Estimates, from a fitted model

For each compound: ML-estimated bulk modulus [GPa]; ML-estimated characteristic Debye temperature [kelvin]; ML-estimated formation enthalpy per atom [eV/at.]; ML-estimated thermal expansion coefficient [×10⁻⁶ K⁻¹]; ML-estimated melting point T_m [K]
YTi$_{4}$P$_{12}$ [Im-3] 128, 580, -0.83, 10.3, 1500
SrGe$_{2}$As$_{2}$O$_{10}$ 75, 430, -2.00, 7.8, 1400
SiMoC$_{2}$ 232, 620, -0.02, 3.8, 2100
Gd2YSbO7 163, 470, -3.28, 8.4, 2300
Mn$_{0.03}$N$_{1.06}$Nb$_{0.97}$ 294, 500, -1.16, 6.3, 2600
NaTbO$_{2}$ 95, 430, -3.08, 14.4, 2200
Sr$_{2}$CrPO$_{6}$ 142, 520, -2.97, 9.8, 2000
Cr$_{2}$In$_{4}$O$_{9}$ 192, 480, -2.08, 8.7, 2200
HfSnO$_{4}$ 208, 500, -2.93, 3.6, 2400
SrNb$_{4}$O$_{8}$ 168, 510, -2.85, 8.5, 2100
V5As3 140, 410, -0.56, 12.0, 1900
LaCO$_{3}$Cl 82, 370, -2.65, 14.7, 1400
CrBr$_{0.5}$I$_{0.5}$O [Pmmn] 27.4, 250, -1.62, 15.2, 1300
K$_{5}$AlGaAgF$_{12}$ 42.6, 320, -3.05, 23.8, 960
Cd$_{4}$Si$_{2}$O$_{7}$(OH)$_{2}$ 89, 350, -1.95, 8.3, 1400
K$_{5}$AgSi$_{2}$ 17.5, 200, -0.11, 33.8, 850